# Learned estimates of DFT results (not first-principles results)

a SnO(001) (P4/nmm)/GdAlO3(001) (Pnma) heterostructure was studied in ML-r2SCAN+rVV10 with HSE06 band edges (remark: 4f levels left out), where its VBO (film relative to the substrate) equals 3.29 eV. Within ML-r2SCAN+rVV10 with HSE06 band edges, a TaRuSb(100) (F-43m)/CsPbBr3(010) (Pnma) heterostructure is found to have a VBO (film relative to the substrate) of 0.46 eV.